Approximate values from a learned model for known or invented materials (not simulated directly)

ML-r²SCAN run on Pt₂FeGa [Cmmm] finished: orientation-averaged linear expansion coefficient α(300 K) = 11.6 ppm/K
ML-r2SCAN, quasi-harmonic to first order run on Hf₃Mg₃ScIn₃S₁₂ [P-1] finished: α_V/3 at 300 K (r2SCAN) = 15.0 ppm/K
ML-r2SCAN+rVV10, quasi-harmonic to first order run on RaMg₂Bi₂ [P-3m1] finished: α_V/3 at 300 K (r2SCAN) = 13.4 ppm/K
ML-r2SCAN, quasi-harmonic to first order run on SnVN [P4/nmm] finished: α_V/3 at 300 K (r2SCAN) = 12.1 ppm/K
ML-r2SCAN+rVV10, quasi-harmonic to first order run on AuS [Imma] finished: α_V/3 at 300 K (r2SCAN) = 8.6 ppm/K
ML-r²SCAN run on Sr₃Ca₃Zn₂Si₄ [P4mm] finished: orientation-averaged linear expansion coefficient α(300 K) = 14.6 ppm/K
ML-r²SCAN run on VSn₂ [P6₂22] finished: orientation-averaged linear expansion coefficient α(300 K) = 15.1 ppm/K
ML-r2SCAN, quasi-harmonic to first order run on Al₂HfO₅ [Pmmn] finished: α_V/3 at 300 K (r2SCAN) = 6.8 ppm/K